Neural-network predictions for known or invented materials:

Crystal & Symmetry & Functional & Result \\
\hline
hexagonal GdCoIn intermetallic & P$\bar{6}$2m, No. 189 & ML-r2SCAN & unscreened plasma frequency 2.2 eV \\
hexagonal La$_3$TaAl$_3$Sn$_2$ intermetallic & P$\bar{6}$2m, No. 189 & ML-r2SCAN & elastic shear modulus 40 GPa \\